Estimates from a network trained on simulations for known or invented materials.

Calculations on amorphous 44.8SnO2–40.2ZrO2–14.9In2O3 (mol%) with ML-r2SCAN+rVV10 (remark: a learned potential made the glass) yield a volumetric mass density of 6.23 g/cm^3. Calculations on a-Ge43Te45S12 with ML-r2SCAN+rVV10 (remark: a learned potential made the glass) yield a volumetric mass density of 5.10 g/cm^3. With ML-r2SCAN, we obtain for amorphous Cu52Zr32Au9P7 (remark: a learned potential made the glass) a volumetric mass density of 8.59 g/cm^3. With ML-r2SCAN+rVV10, we obtain for a-Sb30In10Se60 (remark: a learned potential made the glass) a volumetric mass density of 5.30 g/cm^3. With ML-r2SCAN, we obtain for Fe46Co42B12 metallic glass (remark: a learned potential made the glass) a volumetric mass density of 7.97 g/cm^3. With ML-r2SCAN+rVV10, we obtain for amorphous As39Ge14Te36S11 (remark: a learned potential made the glass) a volumetric mass density of 4.88 g/cm^3. Calculations on amorphous Si70Mo30 oxide with ML-r2SCAN+rVV10 (remark: a learned potential made the glass) yield a volumetric mass density of 3.03 g/cm^3. With ML-r2SCAN, we obtain for amorphous Co70Si18Au12 (remark: a learned potential made the glass) a volumetric mass density of 9.60 g/cm^3. With ML-r2SCAN+rVV10, we obtain for amorphous 48.1Y2O3–51.9ZrO2 (mol%) (remark: a learned potential made the glass) a volumetric mass density of 5.26 g/cm^3. Calculations on Zr67Cu27Ta6 metallic glass with ML-r2SCAN (remark: a learned potential made the glass) yield a volumetric mass density of 7.48 g/cm^3. With ML-r2SCAN+rVV10, we obtain for a-As33Na47Se20 (remark: a learned potential made the glass) a volumetric mass density of 4.00 g/cm^3. With ML-r2SCAN, we obtain for Ta82Ni18 metallic glass (remark: a learned potential made the glass) a volumetric mass density of 15.47 g/cm^3.